Estimated by a model fitted to DFT

Compound; Theory; Remark; Interfacial work of separation [J/m²]
P-3m1 MgBr2(0001) on I41/amd HfSiO4(101); ML-r2SCAN+rVV10; -; 0.41
Pm-3m ZrRh3(100) on Pm-3m NbRh3(110); ML-r2SCAN+rVV10; -; 5.19
F-43m InP(100) on F-43m BeTe(110); ML-r2SCAN+rVV10; -; 1.01
P42/mnm IrO2(100) on Pm-3m CsBr(110); ML-r2SCAN+rVV10; this method failed a lab check: work of separation; 0.82
Fm-3m Al(111) on P63/mmc Li3P(0001); ML-r2SCAN+rVV10; this method failed a lab check: work of separation; 0.76
AgMg(110) on Mo-terminated Mo3Si(110); ML-r2SCAN+rVV10; this method has passed no lab check, and failed one on pairs that react; 2.73
Pm-3m HoTl(111) on P63/mmc Zn(0001); ML-r2SCAN+rVV10; -; 1.81
Fm-3m LaN(100) on F-43m AlSb(110); ML-r2SCAN+rVV10; -; 0.99
R-3m NaInS2(10-14) on Pbam PbZrO3(100); ML-r2SCAN+rVV10; -; 0.7
Sb(0001) on TiC(001); ML-r2SCAN+rVV10; this method has passed no lab check, and failed one on pairs that react; 0.7
R-3m LiPb(10-11) on Cmcm ZrSi(001); ML-r2SCAN+rVV10; -; 1.68
P4/nmm ZrSiSe(001) on Pm-3n W(111); ML-r2SCAN+rVV10; -; 2.01
P42/mnm MgF2(100) on P-3m1 Li2CeN2(0001); ML-r2SCAN+rVV10; -; 0.49
Fd-3m Gd2Ti2O7(110) on F-43m BeS(110); ML-r2SCAN+rVV10; -; 1.1
P63/mmc SrAgP(10-10) on P4mm BaTiO3(210); ML-r2SCAN+rVV10; -; 0.99
Pnma NiSi(111) on P-3m1 Sb2Te(0001); ML-r2SCAN+rVV10; -; 1.41
Au(001) on AlN(11−20); ML-r2SCAN+rVV10; this method failed its lab check; 1.49
Ni(001) on Ti-ended CaTiO3(010) (orthorhombic perovskite structure); ML-r2SCAN+rVV10; this method failed a lab check: a work of adhesion's change between two substrates; 1.79
Pt(001) on MoO2(−101); ML-r2SCAN+rVV10; this method has passed no lab check, and failed one on pairs that react; 1.68
P63/mmc Sr(10-11) on P6/mmm FeSn(10-10); ML-r2SCAN+rVV10; -; 1.74
P63/m Si3N4(10-10) on P-3m1 SrMg2Bi2(10-11); ML-r2SCAN+rVV10; -; 1.74
Pa-3 PdAs2(110) on Im-3m V(110); ML-r2SCAN+rVV10; -; 3.7
P4/mbm YB4(100) on Im-3m Na(100); ML-r2SCAN+rVV10; -; 1.16
Fm-3m ZrB12(100) on Fd-3m ZnAl2S4(100); ML-r2SCAN+rVV10; this method failed a lab check: work of separation; 1.49